According to ML-r2SCAN with HSE06 band edges, Se-site P (PSe) in triclinic Mo2RuSe4 [P-1] (in the growth that favours it most) (remark: further charges may be stable) has a formation energy with Fermi level in mid gap of 0.94 eV.
According to ML-r2SCAN with HSE06 band edges, As on P's site in NaTi2(PO4)3 [R-3c] (in the growth that favours it most) (remark: further charges may be stable) has a formation energy with Fermi level in mid gap of 0.37 eV.
According to ML-r2SCAN with HSE06 band edges, F on O's site in BaZr4(PO4)6 [R-3] (in the growth that favours it most) (remark: further charges may be stable) has a formation energy with Fermi level in mid gap of 0.47 eV.
At the ML model of the study of a defect (r2SCAN, against HSE06's band edges) level, interstitial Ag (Ag(i)) in trigonal ZrRh2Sr4O9 [P321] (remark: further charges may be stable) shows a defect's formation energy in mid-gap, under the growth that favours it of 3.50 eV.
At the ML-r2SCAN with HSE06 band edges level, Cd-site Zn (ZnCd) in monoclinic In2Cd2O5 [C2/m] (in the growth that favours it most) (remark: further charges may be stable) shows a formation energy with Fermi level in mid gap of 0.24 eV.
According to ML-r2SCAN+rVV10 with HSE06 band edges, a Sb-on-La antisite (SbLa) in monoclinic Sc8La3Sr3K7Sb4Se30 [C2/m] (in the growth that favours it most) (remark: further charges may be stable) has a formation energy with Fermi level in mid gap of -0.03 eV.
According to an ML model of the study of a defect (r2SCAN+rVV10, against HSE06's band edges), C on P's site in P4Se3 [Pnma] (remark: further charges may be stable) has a defect's formation energy in mid-gap, under the growth that favours it of 2.12 eV.
At the ML model of the study of a defect (r2SCAN, against HSE06's band edges, with one trapped carrier's self-interaction removed) level, interstitial Cu (Cu(i)) in rhombohedral AlGaZn3O6 [R3m] (remark: further charges may be stable) shows a defect's formation energy in mid-gap, under the growth that favours it of 2.17 eV.
At the ML-r2SCAN with HSE06 band edges level, Y-site Zr (ZrY) in 4M-YSeF (in the growth that favours it most) (remark: further charges may be stable) shows a formation energy with Fermi level in mid gap of 0.14 eV.
At the ML model of the study of a defect (r2SCAN, against HSE06's band edges) level, Zr-site Mg (MgZr) in orthorhombic Zr3O3N2 [Cmcm] (remark: further charges may be stable) shows a defect's formation energy in mid-gap, under the growth that favours it of 2.69 eV.
At the ML-r2SCAN+rVV10 with HSE06 band edges level, Be-site Zr (ZrBe) in tetragonal BeLiPS4 [I-4] (in the growth that favours it most) (remark: further charges may be stable) shows a formation energy with Fermi level in mid gap of 2.60 eV.
According to ML-r2SCAN with HSE06 band edges, N-site Ge (GeN) in rhombohedral Sr2OCN2 [R-3m] (in the growth that favours it most) (remark: further charges may be stable) has a formation energy with Fermi level in mid gap of 3.75 eV.